Machine-learning estimates, not calculations

dititanium oxide (0001) on zirconium tritelluride (001)
functional: ML-r²SCAN+rVV10
interface separation energy: 2.29 J/m²

molybdenum disilicide (001) on niobium phosphide (101)
functional: ML-r²SCAN+rVV10
interface separation energy: 3.05 J/m²

niobium (100) on lithium bromide (100)
functional: ML-r²SCAN+rVV10
remark: this method failed a lab check: work of separation
interface separation energy: 0.71 J/m²

RbTmO2 (0001) on 6H silicon carbide (0001)B
functional: ML-r²SCAN+rVV10
interface separation energy: 0.8 J/m²

LaRh2 (100) on zirconium monotelluride (11-20)
functional: ML-r²SCAN+rVV10
interface separation energy: 2.6 J/m²

body-centered cubic tungsten (110) on ZnO2H2 (001)
functional: ML-r²SCAN+rVV10
remark: this method failed a lab check: work of separation
interface separation energy: 1.85 J/m²

cadmium (0001)/lead fluoride (110) interface
functional: ML-r²SCAN+rVV10
remark: this method failed a lab check: a work of adhesion's change between two substrates
work of interfacial separation per unit area: 0.36 J/m²

CuAl (11-2) on hafnium silicate (101)
functional: ML-r²SCAN+rVV10
remark: this method failed a lab check: work of separation
interface separation energy: 1.31 J/m²

CuAu (101)/β-gallia-structured gallium oxide (100) interface
functional: ML-r²SCAN+rVV10
remark: this method failed a lab check: a work of adhesion's change between two substrates
work of interfacial separation per unit area: 0.81 J/m²

platinum (111)/V-terminated vanadium aluminum carbide (0001) interface
functional: ML-r²SCAN+rVV10
remark: this method has passed no lab check, and failed one on pairs that react
work of interfacial separation per unit area: 6.27 J/m²

P63/mmc Ru(10-11) on R-3c Cr2O3(01-12)
functional: ML-r²SCAN+rVV10
remark: this method failed a lab check: work of separation
interface separation energy: 2.23 J/m²

Pmmn RuB2(110) on C2/m Pt3Si(10-1)
functional: ML-r²SCAN+rVV10
interface separation energy: 3.57 J/m²

cubic carbon (111) on cubic zinc sulfide (111)A
functional: ML-r²SCAN+rVV10
interface separation energy: 1.97 J/m²

TaRu (110) on sodium (110)
functional: ML-r²SCAN+rVV10
interface separation energy: 1.53 J/m²

BaMoO3 (100) on hexagonal yttrium disilicide (11-20)
functional: ML-r²SCAN+rVV10
interface separation energy: 2.16 J/m²

hexagonal niobium nitride (10-10) on zinc gallate (110)
functional: ML-r²SCAN+rVV10
remark: this method failed a lab check: work of separation
interface separation energy: 1.16 J/m²

niobium diboride (0001) on zirconium disilicide (010)
functional: ML-r²SCAN+rVV10
interface separation energy: 5.45 J/m²

P213 PtAl(110) on Fm-3m SrCl2(110)
functional: ML-r²SCAN+rVV10
remark: this method failed a lab check: work of separation
interface separation energy: 0.87 J/m²

titanium cobalt antimonide (110) on calcium hydride bromide (001)
functional: ML-r²SCAN+rVV10
interface separation energy: 0.24 J/m²

iridium (111)/bismuth oxychloride (001) interface
functional: ML-r²SCAN+rVV10
remark: this method failed a lab check: a work of adhesion's change between two substrates
work of interfacial separation per unit area: 0.43 J/m²

Y5Ge3 (0001) on Ta4AlC3 (0001)
functional: ML-r²SCAN+rVV10
interface separation energy: 3.41 J/m²

Fm-3m Au(111) on P4/mbm V3B2(100)
functional: ML-r²SCAN+rVV10
interface separation energy: 3.57 J/m²

V8N (100) on silicon (100)
functional: ML-r²SCAN+rVV10
remark: this method failed a lab check: work of separation
interface separation energy: 3.83 J/m²

LaNi2 (110) on scandium dodecaboride (110)
functional: ML-r²SCAN+rVV10
interface separation energy: 4.23 J/m²